Machine-learning estimates for materials that may not exist:

At the ML-r2SCAN+U level, MnGa(PO4)2 (space group P-1) shows an energetic preference for ferromagnetism over the lowest-lying alternative ordering of -3 meV per magnetic atom.
According to ML-r2SCAN meta-GGA, La2AuRu2 (space group C2/c) has an energetic preference for ferromagnetism over the lowest-lying alternative ordering of -1 meV per magnetic atom.
At the ML-r2SCAN+rVV10 level, BaCaMnS4 (space group Pnc2) shows an energetic preference for ferromagnetism over the lowest-lying alternative ordering of -9 meV per magnetic atom.
At the ML-DFT (PBEsol) level, RbCrTi2N4 (space group Imma) shows an energetic preference for ferromagnetism over the lowest-lying alternative ordering of -29 meV per magnetic atom.
According to ML-r2SCAN meta-GGA, H15MnC16 (space group Im-3m) has an energetic preference for ferromagnetism over the lowest-lying alternative ordering of 3 meV per magnetic atom.
According to ML-r2SCAN meta-GGA, Ti3V2As5 (space group P4mm) has an energetic preference for ferromagnetism over the lowest-lying alternative ordering of -34 meV per magnetic atom.
At the ML-r2SCAN meta-GGA level, Tc3CoNi4B4 (space group Aem2) shows an energetic preference for ferromagnetism over the lowest-lying alternative ordering of -7 meV per magnetic atom.
At the ML-r2SCAN meta-GGA level, Mo3Fe2Ga3 (space group Cmcm) shows an energetic preference for ferromagnetism over the lowest-lying alternative ordering of -43 meV per magnetic atom.